{"formula": "a-ZrO2–Sc2O3–Al2O3 (66.7 mol% ZrO2, 20.7 mol% Sc2O3, 12.7 mol% Al2O3)", "xc": "ML-r2SCAN+rVV10", "remark": "a learned potential made the glass", "tensile modulus [GPa]": 142}
{"formula": "amorphous Hf43La29Y28 oxynitride with 45% N", "xc": "ML-r2SCAN+rVV10", "remark": "a learned potential made the glass", "tensile modulus [GPa]": 106}
{"formula": "amorphous B37Si32Y31 oxynitride with 12% N", "xc": "ML-r2SCAN+rVV10", "remark": "a learned potential made the glass", "tensile modulus [GPa]": 84}
{"formula": "amorphous Hf11S65Se24", "xc": "ML-r2SCAN+rVV10", "remark": "a learned potential made the glass", "tensile modulus [GPa]": 15}